# Learned estimates of DFT results for known or invented materials

P3221 SiO2(01-11) on R-3m NaInSe2(11-20)
functional: ML-r2SCAN+rVV10
remark: this method failed a lab check
work of separation per unit area: 1.1 J/m^2

hexagonal GaN(0001)A/tetragonal YB4(110)
functional: ML-r2SCAN+rVV10
remark: this method failed a lab check
work of separation per unit area: 3.6 J/m^2

Pmmn Cu3Ge(100) on P42/mnm MgF2(101)
functional: ML-r2SCAN+rVV10
remark: this method failed a lab check
work of separation per unit area: 0.4 J/m^2

Pm-3m ScAl3(110) on P212121 KAs(010)
functional: ML-r2SCAN+rVV10
remark: this method failed a lab check
work of separation per unit area: 0.8 J/m^2

cubic TiW(100) [bcc (100)]/cubic MgS(100)
functional: ML-r2SCAN+rVV10
remark: this method failed a lab check
work of separation per unit area: 1.5 J/m^2

I-43d Bi4Si3O12(110) on P6/mmm NbB2(0001), fit 2
functional: ML-r2SCAN+rVV10
remark: this method failed a lab check
work of separation per unit area: 2.8 J/m^2

hexagonal Pd2Si(10-10)/cubic InSb(110)
functional: ML-r2SCAN+rVV10
remark: this method failed a lab check
work of separation per unit area: 1.5 J/m^2

tetragonal WSi2(110)/rhombohedral Bi2Se3(0001), fit 2
functional: ML-r2SCAN+rVV10
remark: this method failed a lab check
work of separation per unit area: 0.9 J/m^2

cubic SrF2(111)/cubic Si(111), fit 2
functional: ML-r2SCAN+rVV10
remark: this method failed a lab check
work of separation per unit area: 0.8 J/m^2

tetragonal Hf3Te2(001)/cubic AlSb(100)
functional: ML-r2SCAN+rVV10
remark: this method failed a lab check
work of separation per unit area: 0.3 J/m^2

Im-3m Li(100) on R-3c LaAlO3(01-12)
functional: ML-r2SCAN+rVV10
remark: this method failed a lab check
work of separation per unit area: 1.5 J/m^2

cubic LiCl(100)/hexagonal ZnO(0001)A
functional: ML-r2SCAN+rVV10
remark: this method failed a lab check
work of separation per unit area: 1.0 J/m^2

rhombohedral BaTiO3(11-20)/orthorhombic BaSiO3(001)
functional: ML-r2SCAN+rVV10
remark: this method failed a lab check
work of separation per unit area: 0.9 J/m^2

tetragonal TiH2(101)/orthorhombic InGaN2(110) [wurtzite (10-10)]
functional: ML-r2SCAN+rVV10
remark: this method failed a lab check
work of separation per unit area: 1.9 J/m^2

hexagonal Pm(0001)/orthorhombic LaOS(110)
functional: ML-r2SCAN+rVV10
remark: this method failed a lab check
work of separation per unit area: 2.4 J/m^2

P63/mmc MoTe2(0001) on Fddd Sc2S3(001)
functional: ML-r2SCAN+rVV10
remark: this method failed a lab check
work of separation per unit area: 0.3 J/m^2

cubic Na(110)/TiO2(112) [I41/amd]
functional: ML-r2SCAN+rVV10
remark: this method failed a lab check
work of separation per unit area: 1.1 J/m^2

rhombohedral YOF(0001)/hexagonal Co(0001), fit 2
functional: ML-r2SCAN+rVV10
remark: this method failed a lab check
work of separation per unit area: 0.7 J/m^2

Pbam Ru5Si3(110) on Fm-3m LaS(100), fit 2
functional: ML-r2SCAN+rVV10
remark: this method failed a lab check
work of separation per unit area: 2.4 J/m^2

cubic Ca3SnO(110)/SiO2(100) [P41212]
functional: ML-r2SCAN+rVV10
remark: this method failed a lab check
work of separation per unit area: 2.9 J/m^2

orthorhombic Gd3NbO7(100)/SnBi2Te4(0001) [R-3m]
functional: ML-r2SCAN+rVV10
remark: this method failed a lab check
work of separation per unit area: 0.5 J/m^2

rhombohedral Bi2Se3(0001)/orthorhombic SrCO3(101)
functional: ML-r2SCAN+rVV10
remark: this method failed a lab check
work of separation per unit area: 0.3 J/m^2

hexagonal Ti2InN(0001)/cubic ZnSe(110)
functional: ML-r2SCAN+rVV10
remark: this method failed a lab check
work of separation per unit area: 2.5 J/m^2

P63/mmc Cr2AlC(0001) on P21/m TiS3(10-1)
functional: ML-r2SCAN+rVV10
remark: this method failed a lab check
work of separation per unit area: 3.6 J/m^2